Values estimated by a neural network for real and hypothetical materials (not first-principles results).

crystal; functional; remark; Young's modulus [GPa]
amorphous Zr76P24 oxide; ML-r2SCAN+rVV10; a learned potential made the glass; 106
amorphous Co92Zr5Ta3; ML-DFT (r2SCAN); "a learned potential made the glass; the modulus is about 15% above a fully relaxed glass's"; 157
amorphous Si80Y17K3 oxynitride with 58% N; ML-r2SCAN+rVV10; a learned potential made the glass; 148
glassy Ge35As11Sb13Te41; ML-r2SCAN+rVV10; a learned potential made the glass; 28.9
amorphous Zn77Sb23 oxide; ML-r2SCAN+rVV10; a learned potential made the glass; 95
non-crystalline Mo57Nb12C31; ML-DFT (r2SCAN); "a learned potential made the glass; the modulus is about 15% above a fully relaxed glass's"; 217
glassy Si0.53La0.47O0.706N0.706; ML-r2SCAN+rVV10; a learned potential made the glass; 102
glassy As57Sb9Te7Se27; ML-r2SCAN+rVV10; a learned potential made the glass; 20.8
glassy (SiO2)0.684(GeO2)0.263(P2O5)0.032(B2O3)0.021; ML-r2SCAN+rVV10; a learned potential made the glass; 58
glassy Si0.66Ca0.27Al0.07O1.318N0.251; ML-r2SCAN+rVV10; a learned potential made the glass; 88
glassy (Na2O)0.804(WO3)0.131(Sc2O3)0.065; ML-r2SCAN+rVV10; a learned potential made the glass; 40.7
glassy (TiO2)0.726(Ta2O5)0.274; ML-r2SCAN+rVV10; a learned potential made the glass; 104